Neural-network predictions for real and hypothetical materials.

With ML-r2SCAN meta-GGA, we obtain for the (141) surface of TiV2B4 in Immm a work function φ of 4.36 eV.
With ML-r2SCAN meta-GGA, we obtain for Rb3OsO4 in P2/c an average electron effective mass of 19.2 m0.
With ML-r²SCAN+rVV10, we obtain for amorphous Ti49La26Se25 oxide (remark: a learned potential made the glass) an energy of formation ΔE_f of -2.91 eV per atom.
Calculations on S in dilute solid solution in palladium in Fm-3m, cubic with ML-r2SCAN meta-GGA yield a heat of solution ΔH_sol from the pure element of 0.29 eV.
With ML-r²SCAN+rVV10, we obtain for WMgSeS3 in P3m1, trigonal (remark: without LO-TO splitting) a highest Γ-point phonon frequency of 451 1/cm.
With ML-r²SCAN+U, we obtain for Ca2VF8 in C2/m, monoclinic (remark: without LO-TO splitting) a highest Γ-point phonon frequency of 655 1/cm.
Calculations on amorphous indium-arsenic-selenium (4 at.% In, 18 at.% As and 78 at.% Se) with ML-r²SCAN+rVV10 (remark: a learned potential made the glass) yield an elastic modulus of 14.3 GPa.
With ML-r²SCAN+rVV10, we obtain for Th3In in Pm-3m, cubic a bulk elastic modulus of 68 GPa.